| Crystal | Space group | Method | Largest principal value of ω_p [eV] |
|---|---|---|---|
| Al11 Ca1 Cu1 | C2/m, #12 | ML-DFT (r2SCAN) | 7.6 |
| Ge2 La1 Zn4 | R-3m, #166 | ML-DFT (r2SCAN) | 5.3 |
| Ag1 In2 Pd4 Pt1 Y2 | P21/m, #11 | ML-DFT (r2SCAN) | 4.9 |
| B20 Cd6 Co2 Re2 Sc9 | P-3m1, #164 | ML-DFT (r2SCAN) | 2.9 |